Machine-learning estimates, not calculations

P-3m1 Ag2F(10-10) on P-421c Pd4S(110) | ML-estimated r2SCAN+rVV10 | interface separation energy 2.01 J m⁻²
AlGa3N4(010) [wurtzite (11-20)] on an AgCoO2(0001) substrate | ML-estimated r2SCAN+rVV10 | interface separation energy 2.03 J m⁻²
Hf(0001) bonded to BeAl2O4(101) | ML-estimated r2SCAN+rVV10 (remark: this method failed a lab check: a work of adhesion's change between two substrates) | work of interfacial separation per unit area 2.28 J m⁻²
W5Si3(110) on a MgGeN2(100) substrate | ML-estimated r2SCAN+rVV10 (remark: this method failed a lab check: work of separation) | interface separation energy 2.68 J m⁻²
Zr3Al3C5(0001) on a SmRh(100) substrate | ML-estimated r2SCAN+rVV10 | interface separation energy 3.73 J m⁻²
ThTe(111) on a FeBO3(0001) substrate | ML-estimated r2SCAN+rVV10 (remark: this method failed a lab check: work of separation) | interface separation energy 3.06 J m⁻²
P4/mmm Ba2Nb5O9(001) on Pbam PbZrO3(001) | ML-estimated r2SCAN+rVV10 (remark: this method failed a lab check: work of separation) | interface separation energy 2.61 J m⁻²
ThNi2(10-11) on a TiSe2(0001) substrate | ML-estimated r2SCAN+rVV10 | interface separation energy 1.65 J m⁻²